# Approximate values from a learned model for materials that may not exist

Calculations on VNiIn (P4/nmm) with ML-PBEsol yield an estimated electronic band gap of 0.00 eV.
Calculations on SrPtO3 (R-3) with ML-r²SCAN yield an estimated electronic band gap of 2.12 eV.
With ML-r2SCAN+rVV10, we obtain for Ru8Se12SO3 (Cmcm) an estimated electronic band gap of 0.12 eV.
With ML-optB86b-vdW, we obtain for CaY2HfO6 (R3) an estimated electronic band gap of 4.71 eV.
With ML-r2SCAN+U, we obtain for Ca2CrNbO6 (C2/m) an estimated electronic band gap of 2.37 eV.
With ML-r²SCAN, we obtain for CaYRh2In4 (Amm2) an estimated electronic band gap of 0.00 eV.
Calculations on Na4Sb7Te8As (Cm) with ML-r²SCAN yield an estimated electronic band gap of 0.50 eV.
Calculations on KCu2VS4 (Ama2) with ML-r²SCAN yield an estimated electronic band gap of 1.26 eV.
With ML-r2SCAN+rVV10, we obtain for FeS2 (Pnnm) an estimated electronic band gap of 1.17 eV.
Calculations on NaAlV2SbO8 (R-3m) with ML-r2SCAN+U yield an estimated electronic band gap of 0.08 eV.
With ML-r²SCAN, we obtain for Mg3Pd3Ga8 (Immm) an estimated electronic band gap of 0.00 eV.
With ML-r²SCAN, we obtain for NiMn7O16 (P2/m) an estimated electronic band gap of 0.46 eV.
With ML-r²SCAN, we obtain for BaTi2Fe3Si2 (P2/c) an estimated electronic band gap of 0.00 eV.
Calculations on Ca2Cu3ZnSi4 (P-4m2) with ML-r²SCAN yield an estimated electronic band gap of 0.00 eV.
Calculations on Ag5I7 (P-1) with ML-r2SCAN+rVV10 yield an estimated electronic band gap of 0.17 eV.
Calculations on O2CoAl (Amm2) with ML-r2SCAN+rVV10 yield an estimated electronic band gap of 0.00 eV.
Calculations on LaInO3 (R-3) with ML-r²SCAN yield an estimated electronic band gap of 3.44 eV.
Calculations on Mn6In2Fe3GeC3 (R3m) with ML-r²SCAN yield an estimated electronic band gap of 0.00 eV.
Calculations on Tc2RuIn3 (Cmmm) with ML-r²SCAN yield an estimated electronic band gap of 0.00 eV.
Calculations on BaMgRhGa2 (P4/mmm) with ML-revTPSS yield an estimated electronic band gap of 0.00 eV.
Calculations on In3Ga3Ag18Au (P-6m2) with ML-r²SCAN yield an estimated electronic band gap of 0.00 eV.
Calculations on BaIr2Cu (R3m) with ML-r²SCAN yield an estimated electronic band gap of 0.00 eV.
With ML-r²SCAN, we obtain for Cr3N4 (R3m) an estimated electronic band gap of 0.00 eV.
With ML-PBEsol, we obtain for La3InBi (Pm-3m) an estimated electronic band gap of 0.00 eV.
Calculations on Zn3SeS2 (I-4m2) with ML-TASK yield an estimated electronic band gap of 3.42 eV.
Calculations on KNi2FeO6 (P6_3/m) with ML-r2SCAN+U yield an estimated electronic band gap of 1.40 eV.
With ML-r2SCAN+rVV10, we obtain for Ra2EuSn2Pt3 (I4/mmm) an estimated electronic band gap of 0.00 eV.
Calculations on SrNb(AsO4)2 (C2/m) with ML-r²SCAN yield an estimated electronic band gap of 0.66 eV.
With ML-r2SCAN+rVV10, we obtain for Rb6CdI8 (R-3) an estimated electronic band gap of 3.31 eV.
With ML-r²SCAN, we obtain for Pd2AuZn6 (P-62m) an estimated electronic band gap of 0.00 eV.
With ML-r2SCAN+U, we obtain for Mn(CO3)2 (P2_1/c) an estimated electronic band gap of 1.78 eV.
With ML-r²SCAN, we obtain for BaGa12O19 (P6_3mc) an estimated electronic band gap of 3.09 eV.